compound; space group; method; imaginary dielectric function ε_2 (interband only) at 0.5 eV
YMg₄Ag; P-62m, hexagonal; ML-r2SCAN; 93
Ta₂CrPt₉; P4/mmm, tetragonal; ML-r2SCAN; 29.1
Mg₁₄ZrSn; Amm2, orthorhombic; ML-r2SCAN; 144
Sn3MgRh8; R3m; ML-r2SCAN; 74
ZrTaGaC; P-6m2, hexagonal; ML-r2SCAN; 35.4
MnCuAl₂; P4/mmm, tetragonal; ML-r2SCAN; 31.5
Ta2VPt; Ama2; ML-r2SCAN; 96
Ga3VPd2; P4/mmm; ML-r2SCAN; 51
Hf₄TaGe₅Ir₂Ru₅; R-3m, rhombohedral; ML-r2SCAN; 15.8
BaPtSb; P6₃/mmc, hexagonal; ML-r2SCAN; 4.48
Ta₂Ir₃B₅; C2/m, monoclinic; ML-r2SCAN; 55
LaPd₂Pt₂; P4/nmm, tetragonal; ML-r2SCAN; 53
Ca₆Er₄Mg₅Au₁₀; F-43m, cubic; ML-r2SCAN; 106
Dy₃AsSe₂; Immm, orthorhombic; ML-r2SCAN+rVV10; 9.4
Zr2RuSi2; P4/mbm; ML-r2SCAN; 38.8
TiZrMnCu; P4mm; ML-r2SCAN; 64
Y2Ni4SnGe3; P-4m2; ML-r2SCAN; 52
Ca₂Zn₃CuAu₁₀; I4/mmm, tetragonal; ML-r2SCAN; 99
Sr₃Ni₄Bi₂; C2/m, monoclinic; ML-r2SCAN; 32.8
SrMg₇Ti₄Al₂Zn₅; Pm, monoclinic; ML-r2SCAN; 60
Sr₂Pd₃YSi₄; P-4m2, tetragonal; ML-r2SCAN; 58
Ba₄NiAg₃; Pmm2, orthorhombic; ML-r2SCAN; 36.6
Ag2W; Cmcm; ML-r2SCAN; 42.6
HfMn₂Zn₃; Pmm2, orthorhombic; ML-r2SCAN; 64
VZr₂Zn₄Ge₄; Immm, orthorhombic; ML-r2SCAN; 44.2
Nb3Rh2Al; P4/mmm; ML-r2SCAN; 75
Hf₄Rh₂Cu; R-3m, rhombohedral; ML-r2SCAN; 72
La₄SnAsSe₂; P2/m, monoclinic; ML-r2SCAN+rVV10; 2.98
FeRhReZn; F-43m, cubic; ML-r2SCAN; 56
Y₃Au₄Co₂; C2/m, monoclinic; ML-r2SCAN; 61
Mg₁₄CuSn; Amm2, orthorhombic; ML-r2SCAN; 182
DyV₆SnIr₆Pt₅; F-43m, cubic; ML-r2SCAN; 69